Approximate values from a learned model:

ML-hybrid DFT (HSE06) run on In1 Sc1 Sr2 Te5 (space group Cmc2₁) finished: average volume per atom = 33.4 Å^3/atom
ML-DFT (r2SCAN) run on Nd8 O21 Sr5 Zn4 (space group I4/m) finished: average volume per atom = 14.5 Å^3/atom
ML-r²SCAN+rVV10 run on Cu5 F1 Rh4 (space group P1̄) finished: average volume per atom = 12.2 Å^3/atom
ML-revTPSS run on Al4 C8 Sc10 Zr1 (space group I2₁2₁2₁) finished: average volume per atom = 14.9 Å^3/atom
ML-DFT (r2SCAN) run on Cr1 Ga1 Mn1 Ni1 (space group F4̄3m) finished: average volume per atom = 12.9 Å^3/atom
ML-r²SCAN+rVV10 run on Ag1 Li3 Te2 (space group P2₁2₁2) finished: average volume per atom = 22.2 Å^3/atom
ML-DFT (r2SCAN) run on Mn2 Ru1 Si3 Tc3 Ti3 (space group Cm) finished: average volume per atom = 13.6 Å^3/atom
ML-DFT (r2SCAN) run on Mo3 Ti2 Zn1 (space group Cmmm) finished: average volume per atom = 15.3 Å^3/atom